{"formula": "CdF6GaRb", "sg": "Imma, No. 74", "xc": "ML-r2SCAN", "remark": "without LO-TO splitting", "maximum zone-center phonon frequency (no LO-TO splitting) [cm^-1]": 593}
{"formula": "Ba4O9Ta2", "sg": "R3, No. 146", "xc": "ML-r2SCAN+U", "remark": "without LO-TO splitting", "maximum zone-center phonon frequency (no LO-TO splitting) [cm^-1]": 798}